triclinic CaSbAsF$_{12}$ (P-1, No. 2)
functional: ML-r²SCAN+SOC
valence-band spin-splitting energy: 0.00 meV